Neural-network predictions for known or invented materials

We ran ML-r2SCAN+rVV10 on the barium strontium aluminum phosphide BaSr2Al2P4 (I-42d, tetragonal) and found that its bulk modulus B_0 is 54 GPa.